Estimates from a network trained on simulations for known or invented materials

| Crystal | Symmetry | Case | Theory | Remark | Result |
|---|---|---|---|---|---|
| Ba3YIn2O4 | P-421m | - | ML-r²SCAN | - | modulus of rigidity 26.9 GPa |
| C18H15IO | No. 4 | C vacancy (V(C)) diffusion, ion charge: 2, path: the easiest | ML-r2SCAN on a learned potential's paths | - | migration energy 0.90 eV |
| Sr3Y3Fe5TcN6O12 | No. 156 | - | ML-r2SCAN+U | - | bulk modulus K 136 GPa |
| LaNiF5 | C2/c | - | ML-r2SCAN+U | without LO-TO splitting | highest Γ-point phonon frequency 535 1/cm |